formula & symmetry & case & theory & remark & result \\
\hline
Ba$_{0.5}$Pb$_{0.5}$ZrO$_{3}$/La$_{0.5}$Bi$_{0.5}$ScO$_{3}$ interface on a (001) SrTiO$_{3}$ substrate & - & - & an ML model of a dielectric-dependent hybrid with spin–orbit coupling & this method failed a lab check & valence-band edge of the first layer above that of the second layer -0.16 eV \\
gallium nitride (000$\bar{1}$)–ditantalum silicide interface & - & - & ML-r2SCAN with HSE06 band edges & this method failed a lab check & electron barrier height 0.44 eV \\
a-Mo–Sc (58 at.% Mo and 42 at.% Sc) & - & - & ML-r²SCAN & a learned potential made the glass & mass density 6.48 g cm⁻³ \\
Ti$_{9}$Ge$_{4}$Si$_{3}$ & I$\bar{4}$2m & - & ML-PBEsol & - & bulk elastic modulus 145 GPa \\
BaZn$_{3}$NF$_{5}$(111) & Pa$\bar{3}$ & - & ML-r2SCAN+rVV10 & - & valence band maximum below the vacuum level 5.30 eV \\
Sc$_{3}$RuAg & Fmmm & - & ML-r²SCAN & - & formation energy from the elements -0.36 eV per atom \\
AlF3 & R-3c & O on F's site, in the growth that favours it most & ML-r2SCAN with HSE06 band edges & further charges may be stable & formation energy (E$_{F}$ = E$_{g}$/2) 1.76 eV \\
zinc thiogallate & P$\bar{4}$2m & - & ML-r²SCAN & - & ion-clamped dielectric constant (r²SCAN) 5.53 \\
In & I4/mmm & dilute Al solute & ML-r²SCAN & - & E$_{sol}$ relative to the pure solute element 0.55 eV \\
ordered Cs$_{0.5}$K$_{1.5}$AgAs & Imm2 & - & ML-HSE06 & - & predicted band-gap energy 1.71 eV \\
Mn$_{3}$Co$_{14}$B$_{3}$Pd$_{4}$Au & R$\bar{3}$ & - & ML-r²SCAN & - & formation energy from the elements -0.06 eV per atom \\
KAlSe$_{2}$ & Pna2$_{1}$ & - & ML-HSE06 & - & predicted band-gap energy 3.71 eV \\
CaPtGeO$_{5}$ & C2/c & - & ML-HSE06 & - & predicted band-gap energy 2.10 eV \\
Ag$_{3}$Cu$_{7}$(11$\bar{2}$) & C2/m & - & ML-r²SCAN & - & E$_{ads}$(F) from r2SCAN -0.54 eV \\
In$_{0.5625}$Ga$_{0.4375}$As$_{0.5625}$Sb$_{0.4375}$/Al$_{0.9375}$Ga$_{0.0625}$Sb interface on a (001) Al$_{0.75}$Ga$_{0.25}$Sb substrate & - & - & ML-HSE06 with spin–orbit coupling & this method failed a lab check & valence-band edge of the first layer above that of the second layer 0.18 eV \\
AsCs2N4Ta & F-43m, no. 216 & - & ML-r²SCAN & - & formation energy from the elements -0.60 eV per atom \\
Ti$_{6}$IrZn & P4/mmm & - & ML-HSE06 & - & predicted band-gap energy 0.00 eV \\
Sr$_{2}$CuZnO$_{2}$Se$_{2}$(10$\bar{1}$2) & P3m1 & - & ML-RPBE & - & ΔE_Cl (RPBE) -0.75 eV \\
a-Fe–Co–Y–P (76 at.% Fe, 8 at.% Co, 5 at.% Y and 11 at.% P) & - & - & ML-r²SCAN & a learned potential made the glass; the modulus is about 15% above a fully relaxed glass's & E 132 GPa \\
Ti$_{2}$AlN(0001)/ceria(111) & - & - & ML-r2SCAN+rVV10 with HSE06 band edges & this method failed a lab check & electron barrier height 0.74 eV \\
aluminum antimonide (001)–NbSn$_{2}$ interface & - & - & ML-r²SCAN & - & interfacial energy 0.93 J/m^2 \\
ordered Zr$_{0.5}$Ti$_{0.5}$S$_{2}$ & P2/m & - & ML-r2SCAN+rVV10 & - & bulk elastic modulus 39.4 GPa \\
Hf$_{3}$As(001) & I$\bar{4}$ & - & ML-r²SCAN & - & work function 3.81 eV \\
Sn$_{2}$NI & C2/c & - & ML-HSE06 & - & clamped-ion dielectric permittivity ε(∞) 9.6 \\
discandium carbide (01$\bar{1}$1)/SrZn$_{2}$P$_{2}$(0001) interface & - & - & ML-r2SCAN+rVV10 & this method failed a lab check & W$_{sep}$ 1.83 J/m^2 \\
Tb3GaTe2 & C2/m & - & ML-r2SCAN+rVV10 & - & shear modulus 36.4 GPa \\
Sr$_{3}$YFe$_{2}$O$_{8}$ & Cm & neutral oxygen vacancy (VO), oxygen chemical potential at its upper limit & ML-r²SCAN & - & formation energy E$_{f}$ 1.71 eV \\
Rb$_{2}$Na$_{4}$Si$_{2}$GeSe$_{9}$(110) & C2/c & - & ML-r²SCAN & - & surface energy 0.23 J/m^2 \\
BiGaO6W & P31c, no. 159 & - & ML-r²SCAN & - & bulk elastic modulus 117 GPa \\
Mo9Si & I41/a & (001) surface & ML-r²SCAN & - & surface energy 2.83 J/m^2 \\
Y$_{3}$Ti$_{3}$Pt$_{2}$In & P$\bar{6}$2m & - & ML-r²SCAN & - & formation energy from the elements -0.68 eV per atom \\
Mn$_{7}$Al$_{5}$Cr$_{3}$Rh$_{3}$ & P4/mmm & - & ML-r²SCAN & - & shear modulus 73 GPa \\